tetragonal MoSi₂ (001)/cubic MgO (100) interface, fit 2; ML-r2SCAN+rVV10 with HSE06 band edges (remark: this method failed a lab check); Φ_Bn: 3.4 eV